formula; space group; theory; solar absorptance of an opaque sample [%]
Ag₉Ga₂Sn; P4/mmm; ML-DFT (r2SCAN); 17